Values estimated by a neural network for known or invented materials

Calculations on the junction between In0.4375Ga0.5625As0.5P0.5 and In0.25Al0.25Ga0.5As on a (110) In0.41Al0.59As substrate with ML-HSE06 with spin–orbit coupling (remark: this method failed a lab check) yield a conduction band lineup (In0.25Al0.25Ga0.5As measured from In0.4375Ga0.5625As0.5P0.5) of 0.12 eV. Calculations on the (010) face of zinc silicate (Pcca, No. 54) with ML-r2SCAN+rVV10 yield a valence band maximum below the vacuum level of 7.37 eV.